Machine-learning estimates for possibly hypothetical materials

A S vacancy (V_S) in Al₂WS₆ [P321] was studied in ML-r²SCAN with HSE06 band edges (remark: further charges may be stable), where its transition level above valence band (+1/0) equals 1.05 eV.

NbGe₂/BeTe(110) was studied in ML-DFT-r2SCAN, where its interface energy equals 1.21 J/m².

the NiAl(110)/monolayer Bi₂Se₃ junction was studied in ML-r²SCAN+rVV10, where its unrelaxed work of separation equals 1.56 J/m².

Within ML-DFT-r2SCAN, Sm₃GaC [Pnma] is found to have a shear modulus of 44.6 GPa.

Within ML-DFT-r2SCAN, La₃As₂Se [P-3m1] is found to have a plasma frequency of 3.41 eV.

Within ML-r²SCAN+rVV10, Sr₁₂Ge₃BiPSe₃ [P4/mmm] is found to have a formation energy of -1.28 eV/atom.

Within ML-r²SCAN+rVV10, a-La₂O₃-HfO₂ (molar ratio 65.3:34.7) (remark: a learned potential made the glass) is found to have a formation energy of -3.72 eV/atom.

A B interstitial (Bᵢ) in CuBS₂ [P-4m2] was studied in ML-r²SCAN with HSE06 band edges (remark: further charges may be stable), where its transition level above valence band (+1/0) equals 1.02 eV.

Within ML-r²SCAN+rVV10, Ge₂TeSe [Pmc2₁] is found to have a bulk modulus of 30.3 GPa.

An In dopant on a S site (In_S) in Li₃CoPS₇ [P-1] (growth conditions most conducive to defect formation) was studied in ML-r²SCAN with HSE06 band edges (remark: further charges may be stable), where its formation energy with Fermi level in mid gap equals 2.40 eV.

Within ML-DFT-r2SCAN, TiWTc₂ [Fm-3m] is found to have a formation energy of -0.44 eV/atom.

a-Hf₀.₉₃Ge₀.₀₇O₁.₅₆N₀.₃ was studied in ML-DFT-r2SCAN (remark: a learned potential made the glass), where its static dielectric constant equals 20.3.